Estimated by a model fitted to DFT

When hafnium(0001) bonded to N-terminated ditantalum nitride (−12−11) (ε-Fe2N structure) is calculated with estimated r2SCAN+rVV10 (remark: this method has passed no lab check, and failed one on pairs that react), the work of separation is 4.89 J/m².

When Pnma Pt3Ge2(100) on P-31m SrSb2O6(10-11) is calculated with estimated r2SCAN+rVV10 (remark: this method failed a lab check: work of separation), the work of separation is 1.25 J/m².

When P6$_3$/mmc V$_2$GaC(10-10) with a P6$_3$/mmc Ru$_2$B$_3$(10-10) overlayer is calculated with estimated r2SCAN+rVV10, the work of separation is 3.4 J/m².

When Pbcn rhodium(III) sulfide (100) with an I-42d cadmium tin arsenide (100) overlayer is calculated with estimated r2SCAN+rVV10, the work of separation is 0.92 J/m².